formula & space group & functional & result \\
\hline
trigonal Tl$_2$SrTe$_2$ & P-3m1 & ML-r2SCAN and HSE06 & ε$_∞$ 7.85 \\
trigonal Bi$_4$GeS$_7$ & P-3m1 & ML-r2SCAN & high-frequency dielectric constant ε$_∞$ (r2SCAN) 13.5 \\